Surrogate-model predictions

- P-31c Ti3O(0001) on Fm-3m PaN(111): estimated r2SCAN+rVV10 work of separation per unit area 3.81 J/m²
- P63/mcm Sc5Ge3(0001) on P63/mmc NiSb(10-10): estimated r2SCAN+rVV10 work of separation per unit area 2.29 J/m²
- P4/mmm Sr2Nb5O9(001) on P21/c Ag2SiS3(001): estimated r2SCAN+rVV10 (remark: this method failed a lab check: work of separation) work of separation per unit area 0.9 J/m²
- MgAl2O4 (110) deposited on PtP2 (110): estimated r2SCAN+rVV10 work of separation per unit area 1.34 J/m²
- Ta3B2 (100) deposited on ScVO4 (110): estimated r2SCAN+rVV10 (remark: this method failed a lab check: work of separation) work of separation per unit area 2.11 J/m²
- LiAlO2 (100) with a CuPd (110) overlayer: estimated r2SCAN+rVV10 (remark: this method failed a lab check: a work of adhesion's change between two substrates) interface separation energy 0.76 J/m²
- HoMg (110) deposited on ZrW2 (110): estimated r2SCAN+rVV10 work of separation per unit area 3.41 J/m²
- PbZrO3 (001) deposited on ZnAl2Te4 (100): estimated r2SCAN+rVV10 work of separation per unit area 0.35 J/m²